Surrogate-model predictions

Calculations on iron migration by the interstitial mechanism in SiC (P63mc) (4H, charge +1) with surrogate r2SCAN yield a migration barrier of 2.35 eV.